Estimates, from a fitted model

# ML-estimated average volume per atom [Å³]; ML-estimated bulk modulus [GPa]; ML-estimated thermal conductivity [W/(m K)]; ML-estimated hardness [HV]; ML-estimated Debye temperature θ_D [kelvin]
Pt2HfAl [Fm-3m] 16.2, 202, 15.5, 518, 190
Ru0.9Ir0.1Se2 17.5, 153, 7.1, 1033, 380
Sc6MgSiO12 [I4_1/acd] 11.5, 183, 5.1, 1237, 670
Ba2Eu2CCl2O5 19.7, 51, 1.78, 333, 250
Y2HfBaO6 [R3c] 14.5, 142, 2.63, 884, 440
Ni2Na2Al12O21 10.6, 156, 4.70, 1227, 670
CsCF3 20, 9.4, 1.03, 84, 140
GaYGe 20, 78, 17.3, 364, 330
SnZnTl2Te4 31, 21.5, 0.51, 109, 140
GaAs2I9 [Pbca] 41, 9.6, 0.53, 70, 110
SbP2N3SBr10 30, 10.5, 0.81, 85, 130
KCo2Te0.04Se1.96 21, 38.9, 1.79, 193, 210
NaB6F6 [Pa-3] 11.9, 22.0, 2.61, 319, 340
Rh4Al4Ce3 19.1, 104, 8.6, 642, 250
Y2GeC9IO9 18.1, 32.9, 2.93, 407, 290
PbRu2Co 14.9, 198, 23.0, 406, 250